Estimates, from a fitted model

Each compound, then its ML-estimated band gap energy [electron volts]
ScCu₀.₈₅Ni₀.₁₅Ca₀.₀₃O₂ is 3.65
NiTe₀.₀₅S₀.₉₅ is 0.23
CdGa₁.₇₅In₀.₂₅Te₄ is 1.60
Ge₀.₅Sn₀.₅S is 1.37
CaSb2S4 is 1.68
Cs₂In₃AgSe₆ is 1.79
Cs₀.₈Rb₀.₂Ba₄In₅Te₁₂ is 1.46
RbCu5Se3 is 1.05